A fitted model's guesses for real and hypothetical materials:

ML-r2SCAN+U predicts that monoclinic Co1 Li1 Na2 Ni2 O8 in C2/m has a minimum lattice thermal conductivity κ_min of 1.54 W m-1 K-1.
ML-r2SCAN meta-GGA predicts that tetragonal Mo1 Ru4 Sc3 in I4/mmm has a speed of sound (transverse waves) of 3.32 km s⁻¹.
ML-r2SCAN+rVV10 predicts that rhombohedral Ca1 In2 Te4 in R3̄m has a Young's modulus (Y) of 31.5 GPa.
ML-r2SCAN+U gives monoclinic Mo3 O8 Y1 in Cc a bandgap pressure coefficient αP of -10 meV/GPa.